Machine-learning estimates, not calculations

| formula | method | remark | separation work [J/m²] |
|---|---|---|---|
| orthorhombic Nb2B3(010)/cubic LaAlO3(110) | ML-r²SCAN+rVV10 | this method failed a lab check: work of separation | 2.11 |